1. Ba3Ta on top of amorphous HfO2: ML-r²SCAN (remark: a learned potential made the glass; this method failed a lab check) effective work function 3.25 eV
2. As1 Cs1 Na1 Rb1 in P-3m1: ML-r²SCAN electronic permittivity by r2SCAN 6.40
3. GaAsSb (Sb fraction 0.3125)/AlGaAs (Al fraction 0.3125) heterostructure, pseudomorphic on GaAs(001): ML-HSE06 with spin–orbit coupling (remark: this method failed a lab check) electron barrier from the first layer into the second 0.16 eV
4. Pt3Sn(111) on Li2O(110) (antifluorite structure): ML-r²SCAN+rVV10 with HSE06 band edges electron barrier 4.00 eV
5. HfAu2 in P6/mmm, (10-12) surface: ML-r²SCAN+rVV10 work function 4.26 eV
6. C4 Nb12 Si1 Zn3 in P1: ML-r²SCAN plasma frequency 2.07 eV
7. S6 Si1 Zr2 in P-31m: ML-r²SCAN+rVV10 bulk modulus 36.9 GPa
8. Ca1 Mg3 N4 Ti1 in I41/a, C dopant on a N site (C_{N}): ML-DD-RSH-CAM (remark: further charges may be stable) transition level above valence band (+1/0) 1.03 eV
9. Hg1 N1 Ti2 in P63/mmc: ML-r²SCAN phonon-limited resistivity at 300 K 19.6 μΩ cm
10. RhIr3ZnB3 in R32: ML-r²SCAN predicted band gap 0.00 eV
11. crystalline AgTi on top of amorphous HfO2: ML-r²SCAN (remark: a learned potential made the glass; this method failed a lab check) effective work function 3.68 eV
12. orthorhombic CaTiO3 (010) on top of tetragonal KAgO (110): ML-r²SCAN+rVV10 (remark: this method failed a lab check) work of separation 1.52 J/m²
13. La12Mg2Zr4Cu7Ni in P21/m: ML-r²SCAN plasma frequency 1.72 eV
14. Mg in Pt at 900 K: ML-r²SCAN free energy of segregation to grain boundaries 0.06 eV
15. R-3m PtCoO2(0001) on R-3c TeO3(0001): ML-r²SCAN+rVV10 (remark: this method failed a lab check) work of separation 4.76 J/m²
16. amorphous Sb41Si34Ga25 oxide: ML-r²SCAN+rVV10 (remark: a learned potential made the glass) Young's modulus 68 GPa